| compound | theory | remark | energy of formation (E_form) [eV per atom] |
|---|---|---|---|
| Te0.59Ga0.26Si0.15 glass | ML-r²SCAN+D3 | a learned potential made the glass | -0.17 |